Neural-network predictions for possibly hypothetical materials:

Calculations on P4/mmm CoPt(001) on P42/mnm TiO2(110) with ML-r2SCAN+rVV10 with HSE06 band edges (remark: this method failed a lab check) yield a ΦBn of 0.45 eV.

With ML-r²SCAN, we obtain for RuZn3 deposited on Si (110) an interfacial energy γ of 0.55 J m⁻².

With ML-r²SCAN, we obtain for KBe2B3O7(112) (C2/c) (from the bulk band edges) an E_vac − E_VBM of 7.25 eV.

With ML-HSE06 + spin-orbit coupling, we obtain for Hg0.25Mg0.75S0.75Se0.25/ZnCdS (56.25% Zn) grown on InAs(001) (remark: this method failed a lab check) a ΔEv (Hg0.25Mg0.75S0.75Se0.25 relative to Zn0.5625Cd0.4375S) of -0.28 eV.

With ML-r2SCAN+rVV10, we obtain for SrMg8Cd3S12 (strontium magnesium cadmium sulfide) (P3) (at 300 K) a κL (isotopically pure) of 4.5 W m⁻¹ K⁻¹.

With ML-r²SCAN, we obtain for ZrVGe2 (Cmmm) an electron-phonon resistivity at 300 K of 55 μΩ·cm.

With ML-r2SCAN+rVV10, we obtain for a film of CuTe (001) (Pmmn) on BaTiO3 (110) (P4mm), lattice match 2 (remark: this method failed a lab check) a work of separation W_sep of 0.30 J m⁻².

Calculations on a-Ge39S24Sb23Te14 with ML-r2SCAN+D3 (remark: a learned potential made the glass) yield a per-atom formation energy of -0.02 eV atom⁻¹.

With ML-r2SCAN with HSE06 band edges, we obtain for V3Pd deposited on GaAs (110) (remark: this method failed a lab check) a ΦBn of 0.54 eV.

With an ML model of a dielectric-dependent hybrid + spin-orbit coupling, we obtain for β-(Al0.375Ga0.625)2O3/β-(Al0.75In0.25)2O3 grown on β-AlIn0.25Ga0.75O3(010) (remark: this method failed a lab check) a ΔEc (β-Al1.5In0.5O3 relative to β-Al0.75Ga1.25O3) of 0.00 eV.

With ML-r2SCAN with HSE06 band edges, we obtain for interstitial hydrogen (H_i) in CaZrGeO5 (P-1) (in the growth that favours it most) (remark: further charges may be stable) a defect formation energy E^f for a mid-gap Fermi level of 0.40 eV.

With ML-r²SCAN, we obtain for Be and V on each other's sites in VBe2 (C2/m) (charge: 0) a defect formation energy E_form of a closely spaced antisite pair of 1.24 eV.

Calculations on Na8GePbO8 (I-42m) with ML-r²SCAN yield an average electron effective mass of 0.49 m₀.

With ML-r²SCAN, we obtain for WCrFe (Imma) a ħω_p of 3.05 eV.

Calculations on amorphous As15Sb5Te51Se29 with an ML model of a learned potential yield a dens. of 5.25 g/cm^3.

Calculations on a neutral O vacancy in RbPaV2O8 (P-3m1) (O-rich) with ML-r²SCAN yield an E_f of 5.02 eV.

With ML-r2SCAN+rVV10, we obtain for R3m NiS(11-20) on R-3m PtTe(0001) (remark: this method failed a lab check) a work of separation W_sep of 0.49 J m⁻².

With ML-r²SCAN, we obtain for ScVB4 (scandium vanadium boride) (Immm) an electron-phonon resistivity at 300 K of 10.9 μΩ·cm.

Calculations on the ZrGe2 (001) (Cmcm)/CaS (100) (Fm-3m) contact with ML-r2SCAN+rVV10 with HSE06 band edges (remark: this method failed a lab check) yield a ΦBn of 1.24 eV.

Calculations on C5H5Cs (Pnma) with ML-r2SCAN+rVV10 yield a hole effective mass mp* of 5.2 m₀.

Calculations on amorphous SiO2/HfO2 with an oxide layer of 75% Be and 25% Lu with ML-r²SCAN (remark: a learned potential made the glass; this method failed a lab check; the HfO2 is largely crystalline) yield a change in threshold voltage of -0.034 V.

Calculations on the CuPd (110)/fluorite-type SrF2 (111) interface with ML-r2SCAN+rVV10 (remark: this method failed a lab check) yield a work of separation W_sep of 0.56 J m⁻².

With ML-HSE, we obtain for BaCu3Zn (P21/m) a predicted Eg of 0.00 eV.

With ML-r²SCAN, we obtain for La on top of a-Al2O3 (remark: a learned potential made the glass) an unrelaxed W_sep of 3.19 J m⁻².